crystal  symmetry  method  remark  result
cubic Al6Sn21Mn2  Fm-3m, #225  ML-r²SCAN  -  mean linear CTE at 300 K 13 ×10⁻⁶ K⁻¹
tetragonal S3ZrC4  I4/mmm, #139  ML-r²SCAN  -  predicted bandgap energy 0.0 eV
Nb0.9Al0.1O2.4/monolayer WSe2  -  ML-r²SCAN with hybrid band edges  a learned potential made the glass; this method failed a lab check  electron barrier from the semiconductor into the insulator -0.5 eV
GdScO3(001) (Pnma) on MgH2(110) (P42/mnm), coincidence cell 2  -  ML-r²SCAN+rVV10  this method failed a lab check  separation work 1.7 J m-2
Bi5Pt5Se8  P21/c  ML-r²SCAN  -  predicted bandgap energy 0.0 eV
non-crystalline ITO (Sn:In = 82:18)  -  ML-r²SCAN+rVV10  a learned potential made the glass  formation energy per atom -1.7 eV atom⁻¹
Cu(001) on LiF(110) (rock salt structure)  -  ML-r²SCAN+rVV10  this method failed a lab check  ideal work of separation (W_sep) 0.6 J m-2
orthorhombic GaMgON  Immm, #71  ML-HSE06  -  predicted bandgap energy 2.9 eV